Surrogate-model predictions

C (Fd-3m), Be_C-F_i pair by ML-estimated HSE06 (remark: shallow levels aren't counted) → charge transition level (-2/-3) below the conduction band minimum 0.83 eV
wurtzite AlN, first-neighbour pair formed by Mg at a site normally held by Al and the Mn_Al substitutional defect by ML-HSE06 → binding energy when E_F lies at mid-gap -0.34 eV
β-Si3N4 (P63/m), Be_Si-Fe_i complex by ML-predicted HSE06 → binding energy (Fermi level at the valence band's top) 3.09 eV
cassiterite (SnO2), Ca on Sn's site next to Sc on Sn's site by ML-predicted HSE06 (remark: shallow levels aren't counted) → +1/0 level, VBM-referenced 0.54 eV
tetragonal SrTiO3 (I4/mcm), oxygen vacancy next to interstitial chromium by estimated HSE06 → neutral complex dissociation energy 0.41 eV
monoclinic HfO2 (P21/c), complex of Na at a Hf site and a Na atom at an interstitial site by surrogate HSE06 → pair binding energy at total charge +2 0.16 eV
cubic Sc2O3, Ti_Sc-H_i pair by ML-predicted HSE06 → complex binding energy for total charge -1 0.21 eV
diamond cubic Si, extra, interstitial Si atom beside a Na interstitial by ML-estimated HSE06 → binding energy (positive if they attract) (Fermi level at mid-gap) 0.38 eV
crystalline InGaZnO4, with Ga and Zn ordered in rows, single Ca atom replacing Ga and one Mg atom in place of a host In atom on neighbouring sites by surrogate HSE06 → binding energy (positive if they attract) (Ca_Ga(0) + Mg_In(-1) → Ca_Ga–Mg_In(-1)) 0.27 eV
CdTe (cadmium telluride), vanadium in an interstitial position neighboring iron in an interstitial position by ML-predicted hybrid DFT (HSE06) (remark: shallow levels aren't counted) → trap level E_t − E_v (+/0) 1.44 eV
α-quartz SiO2, Hf at a Si site paired with Nb replacing a Si atom by surrogate HSE06 → complex binding energy for total charge -1 0.64 eV
zinc-blende ZnTe, first-neighbour pair formed by a vacancy on the Te sublattice and In at a site normally held by Zn by ML-predicted HSE06 → binding energy with pair and constituents neutral 0.61 eV